Neural-network predictions (not calculations)

| Compound | Symmetry | Method | Remark | Highest zone-center phonon [cm-1] |
|---|---|---|---|---|
| C18H12N4 | Pbcm | ML-r2SCAN+rVV10 | without LO-TO splitting | 3269 |
| ZrGaCuTe3 | P2_1/m | ML-DFT-r2SCAN | without LO-TO splitting | 205 |
| ZrGa3GdCa2Si2O14 | C2 | ML-DFT-HSE06 | without LO-TO splitting | 1004 |
| YbCaON | P4/mmm | ML-DFT-r2SCAN | without LO-TO splitting | 435 |
| Cd5Fe6O14 | Cmc21 | ML-DFT-r2SCAN | without LO-TO splitting | 726 |
| Os3K4Fr2Br12Cl6 | P-3 | ML-HSEsol | without LO-TO splitting | 325 |
| ZrMg2HfN4 | Pnma | ML-DFT-r2SCAN | without LO-TO splitting | 741 |
| yttrium oxyselenide | P6_3/mmc | ML-DFT-r2SCAN | without LO-TO splitting | 511 |
| NiSr2H6 | Cmce | ML-DFT-r2SCAN | without LO-TO splitting | 1799 |
| Nb3Sb | P4/n | ML-DFT-r2SCAN | without LO-TO splitting | 256 |
| AuRuSe | P21/c | ML-DFT-r2SCAN | without LO-TO splitting | 268 |
| Ba2CoSbO6 | C2/m | ML-r2SCAN+U | without LO-TO splitting | 732 |
| Ca6BP5O20 | I-4c2 | ML-DFT-r2SCAN | without LO-TO splitting | 1217 |
| nickel(II) molybdate | P2/c | ML-r2SCAN+U | without LO-TO splitting | 873 |
| V2Cu5O10 | P-1 | ML-r2SCAN+U | without LO-TO splitting | 903 |
| BaOHF | Pnma | ML-DFT-r2SCAN | without LO-TO splitting | 3701 |
| Be3Y6Nd4Ba2O20 | P2_1 | ML-DFT-r2SCAN | without LO-TO splitting | 831 |
| AuK5O2I2 | Pbam | ML-r2SCAN+rVV10 | without LO-TO splitting | 529 |
| Sn2V4SbO2F13 | C2 | ML-DFT-r2SCAN | without LO-TO splitting | 682 |
| TlPd2Sc | Fm-3m | ML-DFT-r2SCAN | without LO-TO splitting | 186 |
| RaSrAsF7 | Pnma | ML-r2SCAN+U | without LO-TO splitting | 551 |
| zirconium oxycarbonate | Pbcm | ML-r2SCAN+rVV10 | without LO-TO splitting | 1703 |
| Ba4LaAl7O16 | P21/c | ML-DFT-r2SCAN | without LO-TO splitting | 911 |
| Mg6CaHfB6O18 | R-3 | ML-DFT-r2SCAN | without LO-TO splitting | 1351 |
| MgZnS2 | R3m | ML-r2SCAN+rVV10 | without LO-TO splitting | 368 |
| SrGe2F6 | C2/c | ML-DFT-r2SCAN | without LO-TO splitting | 553 |
| AlFeLa | C2/m | ML-DFT-r2SCAN | without LO-TO splitting | 301 |
| Mg2Zr4Ti2S11 | Fd-3m | ML-DFT-r2SCAN | without LO-TO splitting | 380 |
| Pd3Ca | Pm-3m | ML-DFT-r2SCAN | without LO-TO splitting | 212 |
| silver zinc phosphate | P2_1/c | ML-DFT-r2SCAN | without LO-TO splitting | 1105 |
| MoTeO6 | R-3 | ML-r2SCAN0 | without LO-TO splitting | 980 |
| ZnCu3Ag3S12 | R-3 | ML-DFT-r2SCAN | without LO-TO splitting | 470 |